Learned estimates of DFT results for possibly hypothetical materials (not first-principles results):

ML-HSE06 gives the (011) surface of Cs2Ba2CeHf2Se2S7 in P212121 (from the bulk band edges) an ionization potential of 5.2 eV. ML-HSE06 gives NaVO₂F₂ (110) in #13 (from the bulk band edges) an ionization potential of 8.9 eV. ML-HSE06 predicts that MgPNS₂ (01-12) in #148 (from the bulk band edges) has an ionization potential of 6.9 eV. ML-HSE06 predicts that SrCu₄Se₃ (010) in #63 (from the bulk band edges) has an ionization potential of 3.5 eV. ML-HSE06 gives SrMg₂F₆ (11-20) in #162 (from the bulk band edges) an ionization potential of 10.4 eV. ML-HSE06 gives lithium hexafluoroarsenate (01-12) in #148 (from the bulk band edges) an ionization potential of 12.0 eV. ML-r2SCAN+U predicts that nickel niobate (001) in #2 (from the bulk band edges) has an ionization potential of 7.5 eV. ML-r2SCAN predicts that Fr₂TlGdF₆ (100) in #225 (from the bulk band edges) has an ionization potential of 5.4 eV.